This document contains no calculations or measurements, only machine-learned estimates of what each named method would give. Some random noise has been added.

For the Sn-on-Si substitution at the plane of contact between V5Si3 (relaxed from COD 1539602) and SiGe (110) (remark: an idealized interface), we find the estimated r2SCAN segregation energy (energy change on moving the dopant from inside the semiconductor to its most stable interface site) to be about -0.4 eV.
In estimated r2SCAN, the segregation energy (final minus initial energy as the dopant leaves the semiconductor interior for the best interface site) associated with the Ti5Si3/Ge (110) interface with an extra Fe atom between lattice sites (remark: an idealized interface) is about -3.12 eV.
When one P atom in place of a host Ge atom at the Ge (110) face beneath a layer of Re (remark: an idealized interface) is treated with estimated r2SCAN, the best-site segregation energy is about -1.61 eV.
The bulk-to-interface segregation energy for the Mo_i defect at the HfSn/Si (001) interface (remark: an idealized interface), according to estimated r2SCAN, is -2.5 eV.
Estimated r2SCAN interfacial dopant segregation energy for the Li_i defect at the interface of Si (110) with an overlayer of NiGe (remark: an idealized interface): -0.7 eV.
The estimated r2SCAN number for the dopant segregation energy (positive if the dopant prefers the semiconductor interior to every interface site) of an interface between Ni2Si (Co2Si type) and Ge (110) containing an interstitial vanadium atom (remark: an idealized interface) is -2.5 eV.
The estimated r2SCAN data give the best-site segregation energy (interface minus semiconductor interior) for the Zr2Rh (relaxed from COD 1524522)/Ge (111) interface with the Al_i defect (remark: an idealized interface) as about -2.78 eV.
For the dopant segregation energy for the Ni interstitial at the plane of contact between amorphous ScTaO4 and SiGe (001) (remark: an idealized interface; a learned potential made the glass), the estimated r2SCAN value is -0.1 eV.
